Estimates for ideal, clean interfaces

Q: What does ML-estimated r²SCAN+rVV10 give for the PrPt2(100) [Fd-3m]/Mo3B2(100) [P4/mbm] interface?
A: The separation work is 3.95 J/m².

Q: What does ML-estimated r²SCAN+rVV10 give for the Ac(111) [Fm-3m]/ZnGeAs2(110) [I-42d] interface (remark: this method failed a lab check: work of separation)?
A: The separation work is 1.99 J/m².

Task: estimate the ML-estimated r²SCAN+rVV10 result for the Ir3Si(101) [I4/mcm]/BeSiN2(010) [Pna21] interface (remark: this method failed a lab check: work of separation).
Answer: separation work 2.79 J/m²

Q: What does ML-estimated r²SCAN+rVV10 give for the ScGe(111) [Cmcm]/AlP(110) [F-43m] interface (remark: this method failed a lab check: work of separation)?
A: The separation work is 1.18 J/m².

Q: What does ML-estimated r²SCAN+rVV10 give for the La(0001) [P63/mmc]/TmAu(111) [Pm-3m] interface?
A: The separation work is 2.24 J/m².

Q: What does ML-estimated r²SCAN+rVV10 give for the MoO2(10-1) [P21/c]/ZrO2(110) [Fm-3m] interface (remark: this method failed a lab check: work of separation)?
A: The separation work is 1.16 J/m².

Task: estimate the ML-estimated r²SCAN+rVV10 result for the SrZn2P2(0001) [P-3m1]/RuGa2(001) [Fddd] interface.
Answer: separation work 1.61 J/m²

Task: estimate the ML-estimated r²SCAN+rVV10 result for the NiB(010) [Cmcm]/InGaAs2(001) [P-4m2] [zincblende (100)] interface (remark: this method failed a lab check: work of separation).
Answer: separation work 1.34 J/m²

Q: What does ML-estimated r²SCAN+rVV10 give for the LaSe(100) [Fm-3m]/In(110) [I4/mmm] interface?
A: The separation work is 1.15 J/m².

Q: What does ML-estimated r²SCAN+rVV10 give for the HgIn(01-12) [R-3m]/YSi2(101) [I41/amd] interface?
A: The separation work is 1.47 J/m².

Task: estimate the ML-estimated r²SCAN+rVV10 result for the TlInS2(0001) [P63/mmc]/ZrO2(001) [P42/nmc] interface.
Answer: separation work 0.27 J/m²

Task: estimate the ML-estimated r²SCAN+rVV10 result for P21/m HfTe3(001) on P63/mmc AuSn(0001).
Answer: separation work 0.81 J/m²

Task: estimate the ML-estimated r²SCAN+rVV10 result for the RbErO2(0001) [R-3m]/RbBr(100) [Fm-3m] interface.
Answer: separation work 0.16 J/m²

Task: estimate the ML-estimated r²SCAN+rVV10 result for I-42d CuInSe2(110) on P63/mmc InSe(0001).
Answer: separation work 0.18 J/m²

Task: estimate the ML-estimated r²SCAN+rVV10 result for the Na2PtO2(011) [Immm]/ScVO4(101) [I41/amd] interface.
Answer: separation work 1.36 J/m²

Task: estimate the ML-estimated r²SCAN+rVV10 result for the C(111) [Fd-3m]/B(10-11) [R-3m] interface.
Answer: separation work 5.36 J/m²

Task: estimate the ML-estimated r²SCAN+rVV10 result for the SiSe2(100) [Ibam]/LiCoO2(10-14) [R-3m] interface.
Answer: separation work 0.32 J/m²

Q: What does ML-estimated r²SCAN+rVV10 give for the VB2(10-12) [P6/mmm]/KBiS2(10-14) [R-3m] interface (remark: this method failed a lab check: work of separation)?
A: The separation work is 2.28 J/m².

Task: estimate the ML-estimated r²SCAN+rVV10 result for Fm-3m HfN(100) on Pm-3m MgAg(110).
Answer: separation work 1.77 J/m²

Task: estimate the ML-estimated r²SCAN+rVV10 result for the FeNi(001) [P4/mmm]/LaRu2(110) [Fd-3m] interface.
Answer: separation work 3.96 J/m²

Task: estimate the ML-estimated r²SCAN+rVV10 result for the Ti2O3(0001) [R-3c]/GeSe(100) [Pnma] interface (remark: this method failed a lab check: work of separation).
Answer: separation work 1.27 J/m²

Task: estimate the ML-estimated r²SCAN+rVV10 result for Pm-3m TiTc(100) on P-3m1 SrMg2N2(0001) (remark: this method failed a lab check: work of separation).
Answer: separation work 2.16 J/m²

Q: What does ML-estimated r²SCAN+rVV10 give for Im-3m Li(110) on Pbcn BiVO4(010) (remark: this method failed a lab check: work of separation)?
A: The separation work is 1.79 J/m².

Q: What does ML-estimated r²SCAN+rVV10 give for Pm-3m FeRh(100) on F-43m ScNiBi(110) (remark: this method failed a lab check: work of separation)?
A: The separation work is 2.59 J/m².